{"formula": "Li2Mo3SSe3", "sg": "No. 1", "xc": "ML-r²SCAN+rVV10 and r²SCAN", "strongest infrared line's intensity [km/mol]": 258}
{"formula": "Sr4Ni3F14", "sg": "P-62m", "xc": "ML-r2SCAN", "strongest infrared line's intensity [km/mol]": 836}
{"formula": "AlInS3SeZn", "sg": "No. 1", "xc": "ML-r2SCAN", "strongest infrared line's intensity [km/mol]": 443}
{"formula": "Y2Te3 (diyttrium tritelluride)", "sg": "No. 70", "xc": "ML-r²SCAN+rVV10 and r²SCAN", "strongest infrared line's intensity [km/mol]": 387}